Estimates from a network trained on simulations for known or invented materials (not first-principles results)

When trigonal Fr₂LiMnH₆ [P3̄m1] is calculated with ML-HSE06 hybrid DFT, the predicted minimum direct energy gap is 2.83 eV.
We ran ML-HSE06 hybrid DFT on triclinic C₁₄H₁₀N₆ [P1̄] and found that its predicted minimum direct energy gap is 4.20 eV.
We ran ML-HSE06 hybrid DFT on tetragonal K₂TiBr₂Cl₄ [I4/mmm] and found that its predicted minimum direct energy gap is 3.02 eV.
We ran ML-r²SCAN+U on monoclinic Co₆Sn₂O₇F₁₀ [Cc] and found that its predicted minimum direct energy gap is 0.96 eV.
We ran ML-HSE06 hybrid DFT on triclinic MgPtMoO₆ [P1̄] and found that its predicted minimum direct energy gap is 2.28 eV.
When monoclinic Ga₂Al₂TiO₈ [Pm] is calculated with ML-HSE06 hybrid DFT, the predicted minimum direct energy gap is 4.59 eV.
We ran ML-r²SCAN+rVV10 on C12H14N2O2S4 [C2/c] and found that its predicted minimum direct energy gap is 2.60 eV.
We ran ML-HSE06 hybrid DFT on Y4V2ZnCdO12 [C2/c] and found that its predicted minimum direct energy gap is 2.74 eV.
When triclinic Rb₂ZnPu₃O₁₂ [P1̄] is calculated with ML-r²SCAN+U, the predicted minimum direct energy gap is 1.33 eV.
When rhombohedral C₁₂H₃₀IKN₆O₆ [R3̄] is calculated with ML-HSE06 hybrid DFT, the predicted minimum direct energy gap is 5.07 eV.
When GaCoO2F2 [R3m] is calculated with ML-HSE06 hybrid DFT, the predicted minimum direct energy gap is 3.87 eV.
When triclinic C₂₂H₃₄MnN₂O₂₀Zn [P1̄] is calculated with ML-r²SCAN+U+rVV10, the predicted minimum direct energy gap is 1.98 eV.
We ran ML-r²SCAN+U+rVV10 on monoclinic Sn₂VO₅ [C2/c] and found that its predicted minimum direct energy gap is 0.52 eV.
We ran ML-HSE06 hybrid DFT on Hf2TiIrPbO8 [Pnnm] and found that its predicted minimum direct energy gap is 1.92 eV.
When orthorhombic Li₆Zn₃Ag₄Te₃S₅ [Fmm2] is calculated with ML-GW (G0W0 from r²SCAN), the predicted minimum direct energy gap is 2.33 eV.
We ran ML-HSE06 hybrid DFT on monoclinic K₂SrCaF₆ [P2₁/c] and found that its predicted minimum direct energy gap is 8.81 eV.